Estimates, from a fitted model

Table. ML-estimated modulus of compression [GPa].
Ba2Ni(OF)2 = 79
Nb3La = 110
Mn(CoSb3)4 = 100
LaAlPt₃.₉₅Pd₀.₀₅ = 170
O3Tm1.96Y0.04 = 150
CeO₃Tb = 140
Nb₂Se₅ = 44
Ga0.995Fe0.005HO2 = 130
H5NiI4SO3F3 (space group R-3) = 13
BHfNi = 210
RbCoAu4O6F3 = 46
Ba₀.₈₅Pb₀.₁₅Na₂I₂O₇ = 34
O₇Ru₂Tb₂ = 200
PRb₃ = 14
Li8SiSb4 = 31
HoNiRhS₄ = 90
Sr2Y0.94Ho0.06Zn3O6.85 = 110
ErFO = 150
CrSe₃Si = 42
Na3Ca3Cl2F15 = 27
Al0.24Si0.76H1.9 = 10
BiLaO₃ (space group R3̄c) = 73
Ba₃MoNb₀.₇Ta₀.₃O₈.₅ (space group R3̄m) = 74
As₃O₇P₃TaYb = 56
I₂Nb₃ = 47
BiO₆Tb₃ = 120
Ni₂W = 250
Al₀.₄₇V₁.₅₃Fe₂ = 200
Br₂O₆Zn = 21
Be₃Ga₂Mn₆O₁₈ = 140
InPtS (space group P4/nmm) = 120
LaPd2.85Au0.15B0.32 = 120